Compound; Symmetry; Method; Highest spin moment in any atom-centred sphere [μ_B]
Mo4GaAlC2; P-6m2; ML-r2SCAN; 0.3
Cr5Ni; C2/m; ML-r2SCAN; 2.5